Compound & Space group & Method & Energy separation between the two highest valence bands [eV] \\
\hline
RbLuBeSe$_{3}$ & Cmcm, #63 & ML-r2SCAN+rVV10 & 0.025 \\